# Learned estimates of DFT results for possibly hypothetical materials (not simulated directly)

With ML-r²SCAN+rVV10 with HSE06 band edges, we obtain for interstitial Ag in AgPb2PaS5 (Cmc21) (remark: further charges may be stable) a (1+/0) donor level above the valence band of 1.5 eV.
Calculations on a (20-21)-oriented Na2Li6Cu10SiSn4 surface (No. 194) with ML-r²SCAN yield a surface energy γ of 0.9 J/m².
Calculations on Y2V2Cr6GeAu (No. 8) with ML-r²SCAN, quasi-harmonic to first order yield a mean linear thermal expansion coefficient at 300 K from r2SCAN of 12 ppm/°C.
Calculations on a Dy atom occupying a Ca lattice site (Dy_Ca) in calcium tetraborate (No. 31) (growth conditions giving the lowest defect formation energy) with ML-r²SCAN with HSE06 band edges (remark: further charges may be stable) yield a defect formation energy E^f for a mid-gap Fermi level of 0.8 eV.
With ML-r²SCAN, we obtain for Si0.54Ta0.25Al0.11Ti0.1O2.07 glass (remark: a learned potential made the glass) a predicted gap with tail states of 3.4 eV.
With ML-r²SCAN, we obtain for the neutral Cd vacancy (V_Cd) in wurtz-stannite copper cadmium tin sulfide (Cd-rich limit) an energy of formation of 2.0 eV.
With ML-r²SCAN, we obtain for La3Sc6Cu4Ni8Ge12 (I-42d) a bare plasma frequency ω_pl of 2.2 eV.
Calculations on Rb3Ca2Br2F5 (No. 139) with ML-r²SCAN+rVV10 yield a K_0 of 33 GPa.